Values estimated by a neural network (not calculations):

Fe₂Cu₂In (P4/mbm)
functional: ML-DFT (r2SCAN)
estimated bandgap energy: 0.00 eV

ThAu2P2 (P-3m1)
functional: ML-DFT (r2SCAN)
estimated bandgap energy: 0.17 eV

Mg₈PdGa₂ (Immm)
functional: ML-DFT (r2SCAN)
estimated bandgap energy: 0.00 eV

La5Ni2Te2 (Cmcm)
functional: ML-DFT (r2SCAN)
estimated bandgap energy: 0.00 eV